Approximate values: calculated results with some random noise added.

Evaluating the rigid work of separation for a Zn electrode on a-ZrO2 (remark: a learned potential made the glass) with approximate r2SCAN gives 0.90 J/m^2.
The predicted unrelaxed W_sep for monolayer HfS2 on TaSe2, using approximate r2SCAN+rVV10, is 0.3 J/m^2.
The approximate r2SCAN+rVV10 number for the unrelaxed W_sep of SnSe2 monolayer/Au(111) is about 0.8 J/m^2.
The value we adopt for the approximate r2SCAN+rVV10 unrelaxed W_sep of monolayer α-In2Se3 (tetrahedral In down) on Ta2Se is 0.14 J/m^2.
Approximate r2SCAN+rVV10 puts the unrelaxed W_sep for monolayer WS2 on VTe2 at 0.5 J/m^2.
Approximate r2SCAN+rVV10 | monolayer MoTe2 on Pd(111) | unrelaxed W_sep | about 1.68 J/m^2
Applied to Ti3Be on amorphous SiO2 (remark: a learned potential made the glass), approximate r2SCAN gives the rigid work of separation as 2.85 J/m^2.
With approximate r2SCAN+rVV10, the unrelaxed W_sep for ZrSe2 monolayer/TiSe2 is 0.1 J/m^2.
The predicted rigid work of separation for a crystalline MoZn electrode on a-HfO2, with 4.5 interfacial O atoms per nm² (remark: a learned potential made the glass), using approximate r2SCAN, is about 2.48 J/m^2.
With exchange and correlation described by approximate r2SCAN+rVV10, the unrelaxed W_sep for monolayer BiOI on 1T-TaSe2 is 0.3 J/m^2.
